Estimates for ideal, clean interfaces

Q: What does estimated r²SCAN+rVV10 give for Sr(001) on Ta-ended TaN(0001) (ε-TaN structure) (remark: this method has passed no lab check, and failed one on pairs that react)?
A: The ideal work of separation is 2.64 J m-2.

Task: estimate the estimated r²SCAN+rVV10 result for MoSi2(110) (I4/mmm)/BaTe3(100) (P-421m) (remark: this method failed a lab check: work of separation).
Answer: ideal work of separation 1.3 J m-2

Task: estimate the estimated r²SCAN+rVV10 result for CdTe(100) (F-43m)/Y6WO12(01-12) (R-3).
Answer: ideal work of separation 0.82 J m-2

Q: What does estimated r²SCAN+rVV10 give for Pd3Sn(111) (Pm-3m)/Al(100) (Fm-3m)?
A: The ideal work of separation is 3.06 J m-2.

Q: What does estimated r²SCAN+rVV10 give for ZrSi2(001) (Cmcm)/Sr3SnO(100) (Pm-3m)?
A: The ideal work of separation is 1.47 J m-2.

Task: estimate the estimated r²SCAN+rVV10 result for In2O3(01−12) (corundum structure) with a Zn(0001) overlayer (remark: this method failed a lab check: a work of adhesion's change between two substrates).
Answer: ideal work of separation 1.2 J m-2

Task: estimate the estimated r²SCAN+rVV10 result for P-3m1 ZrTe2(0001) on Fm-3m NaBr(100) (remark: this method failed a lab check: work of separation).
Answer: ideal work of separation 0.18 J m-2

Q: What does estimated r²SCAN+rVV10 give for Si2N2O(110) (Cmc21)/Ba2ZrS4(001) (I4/mmm)?
A: The ideal work of separation is 2.02 J m-2.

Task: estimate the estimated r²SCAN+rVV10 result for Na(110) (Im-3m)/LaOCl(001) (P4/nmm) (remark: this method failed a lab check: work of separation).
Answer: ideal work of separation 0.25 J m-2

Q: What does estimated r²SCAN+rVV10 give for B-terminated YB2(0001) (aluminium diboride structure) with an Ag(111) overlayer (remark: this method has passed no lab check, and failed one on pairs that react)?
A: The ideal work of separation is 3.05 J m-2.

Q: What does estimated r²SCAN+rVV10 give for CuSe2(010) (Pnnm)/Nb5Te4(110) (I4/m)?
A: The ideal work of separation is 0.67 J m-2.

Task: estimate the estimated r²SCAN+rVV10 result for Ni(110) (Fm-3m)/Ag2BaSnS4(001) (I222) (remark: this method failed a lab check: work of separation).
Answer: ideal work of separation 2.42 J m-2

Task: estimate the estimated r²SCAN+rVV10 result for LaH2(111) (Fm-3m)/Ni3P(110) (I-4).
Answer: ideal work of separation 2.24 J m-2

Q: What does estimated r²SCAN+rVV10 give for Pm-3n Mo3Ga(110) on R-3m KSmS2(10-14) (remark: this method failed a lab check: work of separation)?
A: The ideal work of separation is 1.74 J m-2.

Q: What does estimated r²SCAN+rVV10 give for P63/mmc Sr(0001) on Pm-3m YAg(100)?
A: The ideal work of separation is 1.68 J m-2.

Task: estimate the estimated r²SCAN+rVV10 result for Ta2GaC(0001) (P63/mmc)/LaMg3(111) (Fm-3m).
Answer: ideal work of separation 3.21 J m-2

Q: What does estimated r²SCAN+rVV10 give for Ca(111) on Mo2N(100) (anti-anatase structure) (remark: this method has passed no lab check, and failed one on pairs that react)?
A: The ideal work of separation is 2.05 J m-2.

Task: estimate the estimated r²SCAN+rVV10 result for CoSi(100) (P213)/LiGa(111) (Fd-3m).
Answer: ideal work of separation 1.73 J m-2

Q: What does estimated r²SCAN+rVV10 give for TaRu(101) (P4/mmm)/ScPtSb(110) (F-43m) (remark: this method failed a lab check: work of separation)?
A: The ideal work of separation is 3.25 J m-2.

Task: estimate the estimated r²SCAN+rVV10 result for TaB2(0001) (P6/mmm)/CoCr2O4(111) (Fd-3m) (remark: this method failed a lab check: work of separation).
Answer: ideal work of separation 2.77 J m-2

Task: estimate the estimated r²SCAN+rVV10 result for Ti2GaC(0001) (P63/mmc)/C(111) (Fd-3m) (remark: this method failed a lab check: work of separation).
Answer: ideal work of separation 6.97 J m-2

Q: What does estimated r²SCAN+rVV10 give for F-43m LiZnP(110) on Fm-3m NaBr(100)?
A: The ideal work of separation is 0.28 J m-2.

Q: What does estimated r²SCAN+rVV10 give for LaSn3(110) (Pm-3m)/InOF(011) (Fddd) (remark: this method failed a lab check: work of separation)?
A: The ideal work of separation is 1.64 J m-2.

Task: estimate the estimated r²SCAN+rVV10 result for P-31m Ta2N(10-10) on I4/mcm Zr2Ni(101).
Answer: ideal work of separation 4.39 J m-2

Q: What does estimated r²SCAN+rVV10 give for Ba3SiO5(112) (I4/mcm)/InF3(10-14) (R-3c)?
A: The ideal work of separation is 1.25 J m-2.

Task: estimate the estimated r²SCAN+rVV10 result for Cmcm NiB(010) on Cmcm TaB(010).
Answer: ideal work of separation 4.74 J m-2

Task: estimate the estimated r²SCAN+rVV10 result for Ni3P(110) (I-4)/Sr2Nb5O9(001) (P4/mmm).
Answer: ideal work of separation 1.48 J m-2

Q: What does estimated r²SCAN+rVV10 give for Ag(100) (Fm-3m)/ZrRu(110) (Pm-3m)?
A: The ideal work of separation is 2.79 J m-2.

Task: estimate the estimated r²SCAN+rVV10 result for NbAs(001) (I41md)/ZnSe(100) (F-43m) (remark: this method failed a lab check: work of separation).
Answer: ideal work of separation 1.76 J m-2

Q: What does estimated r²SCAN+rVV10 give for Ni2In3(10-10) (P-3m1)/Fe3Si(111) (Fm-3m)?
A: The ideal work of separation is 3.5 J m-2.

Q: What does estimated r²SCAN+rVV10 give for Sn-terminated Ti2SnC(0001) (211 MAX structure) with a Pt3Sn(111) overlayer (remark: this method has passed no lab check, and failed one on pairs that react)?
A: The ideal work of separation is 2.55 J m-2.

Q: What does estimated r²SCAN+rVV10 give for CuAlTe2(110) (I-42d)/K2Te(110) (Fm-3m)?
A: The ideal work of separation is 0.5 J m-2.